Q: What does ML-RPBE give for the (111) face of ScFN2 (space group P4/nmm)?
A: The adsorption energy of OH calculated with the RPBE functional is -0.01 eV.

Q: What does an ML model of a learned potential give for amorphous As59Sc41 oxynitride with 33% N?
A: The ρ is 4.16 g cm⁻³.

Q: What does ML-r2SCAN+rVV10 give for CaRaSe6 (space group C2/c)?
A: The shear elastic modulus is 16.3 GPa.

Q: What does ML-DD-RSH-CAM give for arsenic at the selenium position in MoSe2 (space group P6_3/mmc) (remark: further charges may be stable)?
A: The (0/+1) donor level above the valence band is 0.01 eV.

Task: estimate the ML-r²SCAN result for the (10-10) surface of Ba3Er4O9 (space group R32) (from the bulk band edges) (remark: 4f levels left out).
Answer: E_vac − E_VBM 4.22 eV

Task: estimate the ML-r²SCAN result for Mg2Ta7Ti7Al16 (space group P2/m).
Answer: plasma frequency ω_p 2.81 eV

Q: What does ML-r2SCAN+U give for the (2-1-12) surface of Ni2PdF6 (space group P-31m) (from the bulk band edges)?
A: The E_vac − E_VBM is 7.55 eV.

Q: What does ML-r2SCAN+rVV10 give for SrTlSeCl (space group P6_3/mmc)?
A: The hole effective mass m_p* is 0.65 m₀.